Rough figures, taken from calculations and perturbed at random.

Result for the Cu Σ19(116) GB with a loose-site vacancy, approximate r²SCAN level, segregation energy per defect: about -0.3 eV.
Approximate r2SCAN+rVV10 puts the work of separation for tetragonal tellurium dioxide (110) on top of trigonal calcium iodide (0001) at about 0.55 J/m².
Turning to Tb on c-BN(110) (remark: this method failed its lab check; 4f levels left out), the approximate r2SCAN with HSE06 band edges electron barrier amounts to about 2.70 eV.
Question: For substitutional O on the As site paired with substitutional Mg on the Ga site (OAs–MgGa) in zinc-blende GaAs, what is the binding energy (positive if they attract) (between neutral defects) in approximate HSE06? Answer: about 2.68 eV.
Within approximate r²SCAN, the transition level above valence band (-1/-3) for Hf on Si's site next to P on Si's site in β-Si3N4 (P63/m) comes to about 3.79 eV.
With the approximate HSE06+SOC functional, the electron barrier from the first layer into the second for InAs/Zn0.9375Mg0.0625Te on InAs(110) (remark: this method failed a lab check: barrier for electrons) works out to 1.6 eV.
The table lists the approximate HSE06 binding energy (positive if they attract) (between neutral defects) for Hf on Al's site next to a vacancy of Al in alpha-Al2O3 (R-3c) (remark: v_Al can rearrange into a lower defect) as about 6.52 eV.
When a La vacancy paired with substitutional Si on the Al site (VLa–SiAl) in rhombohedral LaAlO3 (R-3c, no. 167) (remark: the host may rearrange around Si_Al–v_La(0)) is treated with approximate PBE0, the binding energy (positive if they attract) (Si_Al(+1) + v_La(-1) → Si_Al–v_La(0)) is about 0.39 eV.
